Rough figures, taken from calculations and perturbed at random

We ran approximate HSE06 on Zr migration by the interstitial mechanism in GeO2 [P3121] (α-quartz, charge +2) (remark: At the highest saddle the closed shell isn't the lowest electronic state) and found that its ΔE_m ([0 0 1] direction) is 2.98 eV. We ran approximate r2SCAN on migration of the Mn interstitial in Al₂O₃ [R3̄c, rhombohedral] (corundum, triply positive, unpaired electrons: 2) (remark: If the spin changes on the way, to 4 unpaired electrons, the barrier in r2SCAN could be as low as 2.45 eV; In HSE06 the form with 4 unpaired electrons is 0.11 eV lower, and its own barrier is 2.27 eV) and found that its 3D migration barrier is 3.4 eV. When Zr migration by the vacancy mechanism in Sc2O3 [Ia-3] (bixbyite, on Sc's site, paired with a vacancy of Sc, charge -2) is calculated with approximate r2SCAN, the 3D migration barrier is 2.78 eV. When migration of the Be interstitial in La₂O₃ [P3̄m1, trigonal] (hexagonal, doubly positive) is calculated with approximate r2SCAN (remark: The lowest form's or the saddle's largest moves, in the smaller cell and then in HSE06, add up to over 0.8 Å, so HSE06's value is less sure), the migration energy in the (0 0 1) plane is 1.12 eV. We ran approximate r2SCAN on Br migration by the interstitial mechanism in CdTe [F-43m] (zinc-blende, charge -1) and found that its 3D migration barrier is 0.71 eV. We ran approximate r2SCAN on migration of the Te(Si)–Va(Si) pair in SiC [P6₃mc, hexagonal] (4H, doubly negative) and found that its migration energy in the (0 0 1) plane is 4.33 eV. We ran approximate r2SCAN on migration of the Ge interstitial in HfZrO₄ [Pc, monoclinic] (ordered ferroelectric, net charge 0) and found that its ΔE_m ([0 0 1] direction) is 1.15 eV. When migration of the Ag interstitial in HfO₂ [P2₁/c, monoclinic] (monoclinic, doubly positive, unpaired electrons: 1) is calculated with approximate r2SCAN, the migration energy in the (1 0 0) plane is 2.45 eV. When migration of the Ge(Y)–Va(Y) pair in Y₂O₃ [Ia3̄, cubic] (bixbyite, doubly negative) is calculated with approximate HSE06, the 3D migration barrier is 2.54 eV. When migration of the Mg interstitial in Si₂N₂O [Cmc2₁, orthorhombic] (orthorhombic, doubly positive) is calculated with approximate r2SCAN, the ΔE_m ([0 0 1] direction) is 0.91 eV. We ran approximate r2SCAN on migration of the B(Al)–Va(Al) pair in AlAs [F4̄3m, cubic] (zinc-blende, triply negative) (remark: The lowest form's or the saddle's largest moves, in the smaller cell and then in HSE06, add up to over 0.8 Å, so HSE06's value is less sure) and found that its 3D migration barrier is 2.93 eV. When migration of the Ca interstitial in BAs [F4̄3m, cubic] (zinc-blende, doubly positive) is calculated with approximate r2SCAN, the 3D migration barrier is 2.09 eV. When Cl migration by the vacancy mechanism in CaF2 [Fm-3m] (fluorite-type, on F's site, paired with a vacancy of F, charge +1) is calculated with approximate HSE06, the 3D migration barrier is 0.75 eV. When migration of the Ta interstitial in SiGe [F4̄3m, cubic] (ordered zinc-blende, singly positive, unpaired electrons: 2) is calculated with approximate r2SCAN, the 3D migration barrier is 2.35 eV. We ran approximate r2SCAN on migration of the Ag(Ta)–Va(Ta) pair in Ta [Im3̄m, cubic] (bcc) and found that its 3D migration barrier is 1.54 eV. When migration of the Hf(B)–Va(B) pair in BN [F4̄3m, cubic] (zinc-blende, doubly negative) is calculated with approximate HSE06, the 3D migration barrier is 5.17 eV. When migration of the He interstitial in GaAs [F4̄3m, cubic] (zinc-blende, net charge 0) is calculated with approximate r2SCAN, the 3D migration barrier is 1.19 eV. We ran approximate r2SCAN on H migration by the interstitial mechanism in MgO [Fm-3m] (rock-salt, charge +1) and found that its 3D migration barrier is 0.37 eV. We ran approximate r2SCAN on Zr migration by the interstitial mechanism in Cu2O [Pn-3m] (cuprite, charge +2) (remark: r2SCAN's barrier changed by -0.39 eV from the smaller supercell to the larger, so it may not be converged in the cell's size; In r2SCAN another form that isn't compact lies up to 0.2 eV below the one that the barrier counts from; The lowest form's or the saddle's largest moves, in the smaller cell and then in HSE06, add up to over 0.8 Å, so HSE06's value is less sure; At the highest saddle the closed shell isn't the lowest electronic state) and found that its 3D migration barrier is 0.21 eV.